Estimated by a model fitted to DFT

4H-SiC (space group P63mc), interstitial Li and a single S atom replacing C side by side | ML-predicted HSE06 | binding energy (positive if they attract) (S_C(+2) + Li_i(+1) → S_C–Li_i(+3)): -0.82 eV
monoclinic HfO2, single Ba atom replacing Hf in the first coordination shell of one Mn atom in place of a host Hf atom | surrogate HSE06 (remark: shallow levels aren't counted) | location of ε(-1/-2) above the valence band edge: 2 eV
zinc-blende ZnS, one N atom in place of a host S atom directly beside a vacancy on the Zn sublattice | ML-estimated HSE06 (remark: shallow levels aren't counted) | (+1/0) level measured from the valence band maximum: 0.56 eV
ZrO2, interstitial Zn with charge 0, monoclinic | ML-estimated r2SCAN | migration enthalpy: 2.1 eV
zinc-blende GaAs (space group F-43m), F_As-Li_i pair | ML-estimated HSE06 | binding energy with pair and constituents neutral: 0.67 eV
bixbyite In2O3, single Sr atom replacing In and Ga at a site normally held by In on neighbouring sites | ML-HSE06 (remark: shallow levels aren't counted) | thermodynamic charge transition level (+1/0) from the valence band: 0.45 eV
2H-MoS2, nearest-neighbor pair of Y on the Mo site and Sn at a Mo site | ML-estimated HSE06 | defect-pair binding energy for Sn_Mo(0) + Y_Mo(-1) → Sn_Mo–Y_Mo(-1): 0.23 eV
Hf0.5Zr0.5O2 in hafnia's polar orthorhombic form, with Hf and Zr in alternate (001) planes, substitutional Ta on the Hf site with one Li atom in place of a host Hf atom as its nearest neighbour | ML-estimated HSE06 | pair binding energy for a Fermi level at the host's own trapped hole's level: 0.15 eV
rock-salt MgO, +3 state of Br(i) | ML-r2SCAN | migration barrier: 2.33 eV
diamond (C), Te occupying one C site as a nearest neighbour of the O-on-C substitution | estimated HSE06 | complex binding energy for total charge 0: 5.64 eV
GeO2 (space group P3121), -1 state of interstitially diffusing I, α-quartz | ML-predicted r2SCAN | activation energy for migration: 0.32 eV
monoclinic Ga2O3, nearest-neighbour pair of one Na atom in an interstitial position and an interstitial Li atom | ML-HSE06 | binding energy for Li_i(+1) + Na_i(+1) → Li_i–Na_i(+2): -0.19 eV
tetragonal TiSrO3 (space group I4/mcm), Sc substituting for Ti next to the vanadium interstitial | ML-estimated HSE06 | pair binding energy for (Sc_Ti–vanadium_i) (q = -1) formed from Sc_Ti (q = -1) + vanadium_i (q = 0) (positive means attraction): 0.06 eV
wurtzite ZnO (space group P63mc), C_O-Mg_Zn pair | ML-HSE06 (remark: shallow levels aren't counted) | 0/-1 thermodynamic level (from VBM): 1.94 eV
ZnTe (space group F-43m), C occupying one Te site and the C-on-Te substitution on neighbouring sites | ML-predicted HSE06 | complex binding energy for total charge -4: -1.1 eV
diamond cubic Si, Sb at a Si site paired with an extra, interstitial Mn atom | ML-estimated HSE06 (remark: shallow levels aren't counted) | energy of the +1/0 transition below the conduction band bottom: 0.13 eV